Neural-network predictions for real and hypothetical materials.

cubic ErHO in F-43m, #216 / ML-r²SCAN / electron effective mass: 0.72 electron masses
NaErS2 in R-3m, Cr on Er's site / ML-DD-RSH-CAM (remark: further charges may be stable; 4f levels left out) / transition level above valence band (+1/0): 0.16 eV
film of a-Si0.7Nb0.3O2.15 on GaN / ML-r2SCAN with hybrid band edges (remark: a learned potential made the glass; this method failed a lab check) / electron barrier: 1.89 eV
triclinic CuMg7Ge8N16 in P1, #1 / ML-r²SCAN / estimated band gap: 0.62 eV
NaLiHf2Tl2O8 in P41 / ML-HSE06 / estimated band gap: 2.95 eV
orthorhombic ordered FeSe0.5S1.5 in Pccm, #49 / ML-r²SCAN / mean lattice thermal conductivity with one isotope of each element at 300 K by the Boltzmann equation in r2SCAN: 30.8 W/(m K)
NaGaOSe in Pmc21 / ML-r²SCAN / electronic permittivity: 3.96
glassy indium zinc germanium oxide (In0.53Zn0.39Ge0.08O1.345) / ML-r2SCAN+rVV10 (remark: a learned potential made the glass) / formation energy: -1.70 eV/atom